Surrogate-model predictions

Calculations on hexagonal Pm(0001) with a hexagonal WN(0001) overlayer with ML-predicted r2SCAN+rVV10 yield an interfacial work of separation of 4.5 J m-2.